Crystal  Method  Remark  Tensile modulus [GPa]
amorphous C97B3 at 3.090 g/cm³  ML-r²SCAN+rVV10  a learned potential made the glass  687
a-Si₀.₃₅Te₀.₃₆S₀.₂₉  ML-r²SCAN+rVV10  a learned potential made the glass  15.6
amorphous Ca51Ni10Nb21P18  ML-r2SCAN meta-GGA  a learned potential made the glass; the modulus is about 15% above a fully relaxed glass's  37.5
amorphous H44B22N19C15 at 2.007 g/cm³  ML-r²SCAN+rVV10  a learned potential made the glass  149
a-Co₀.₆₂Hf₀.₁₃B₀.₂₅  ML-r2SCAN meta-GGA  a learned potential made the glass; the modulus is about 15% above a fully relaxed glass's  185
a-Fe₀.₈₄Zr₀.₀₃Si₀.₀₆P₀.₀₇  ML-r2SCAN meta-GGA  a learned potential made the glass; the modulus is about 15% above a fully relaxed glass's  144
amorphous Ge13As66Te21  ML-r²SCAN+rVV10  a learned potential made the glass  26.8
amorphous Sn73Si14Hf13 oxide  ML-r²SCAN+rVV10  a learned potential made the glass  118
a-Ta₀.₈₈Y₀.₁₂O₂.₃₈  ML-r²SCAN+rVV10  a learned potential made the glass  92
amorphous hafnium aluminum oxynitride (Al/(Hf+Al) = 0.46, N/(N+O) = 0.6)  ML-r²SCAN+rVV10  a learned potential made the glass  173
a-Fe–Ta (80 at.% Fe and 20 at.% Ta)  ML-r2SCAN meta-GGA  a learned potential made the glass; the modulus is about 15% above a fully relaxed glass's  151
a-Ti₀.₈₆Zr₀.₁₄O₂  ML-r²SCAN+rVV10  a learned potential made the glass  127
a-Ba₀.₆₉Zr₀.₃₁O₁.₃₁  ML-r²SCAN+rVV10  a learned potential made the glass  50.6
amorphous Te17Ge19S64  ML-r²SCAN+rVV10  a learned potential made the glass  14.1
amorphous Al50Si50 oxynitride with 30% N  ML-r²SCAN+rVV10  a learned potential made the glass  152
amorphous Sb4Te90Se6  ML-r²SCAN+rVV10  a learned potential made the glass  19.1